{"formula": "C13H14BrNO3", "sg": "#5", "xc": "ML-r2SCAN+rVV10", "electron effective mass [m_e]": 6.8}
{"formula": "Ta2TlAg7Te4S5", "sg": "#3", "xc": "ML-r2SCAN+rVV10", "electron effective mass [m_e]": 1.22}
{"formula": "CoTcO4Cl", "sg": "#2", "xc": "ML-r2SCAN+U+rVV10", "electron effective mass [m_e]": 6.8}
{"formula": "LaAgO2", "sg": "P63/mmc", "xc": "ML-r2SCAN", "electron effective mass [m_e]": 0.84}